Ba4Ta2O9(10-12) [P63/m] covered by rubidium fluoride (100) [Fm-3m] by ML-r²SCAN+rVV10 with HSE06 band edges → VBO (RbF − Ba4Ta2O9) -2.46 eV
P-3m1 MgBr2(0001) on Fm-3m ZrO2(110) by ML-r²SCAN+rVV10 with HSE06 band edges → VBO (MgBr2 − ZrO2) -1.72 eV
barium hexafluorotitanate (01-12) [R-3m] covered by rubidium chloride (100) [Fm-3m] by ML-r²SCAN+rVV10 with HSE06 band edges → VBO (RbCl − BaTiF6) 2.75 eV
Fm-3m Na2Se(111) on P42/mnm TiO2(110) by ML-r²SCAN+rVV10 with HSE06 band edges → VBO (Na2Se − TiO2) 2.40 eV